Estimates, from a fitted model

Table. ML-estimated band gap [eV].
Cu1.98MnNi0.02GaO5.05 1.5
YBi₂I₀.₀₈Cl₀.₉₂O₄ 2.4
Zn₀.₇₁Hg₀.₂₉Te 1.2
BiBaBrO₂ 3.5
YAg₂KS₃ 2.4
Ag₃B₆ClO₁₀ 3.9
PbBi₃Tl₄Br₁₅ 2.5
Bi₂Ga₂B₂O₉ (#55) 3.0
Br5KPb2 3.5
Na₃Sb₀.₉₄As₀.₀₆Se₄ 2.0
In₆As₀.₂Sb₀.₈P₅ 1.0
Rb3Bi1.2Sb0.8Br9 2.3
EuH₂Si₂O₆ (#38) 3.7
CoAs₀.₈P₁.₂O₄ 3.3
Zn₀.₆Mn₀.₄S 3.2
RuNbO₃.₅Sb₀.₅ 1.0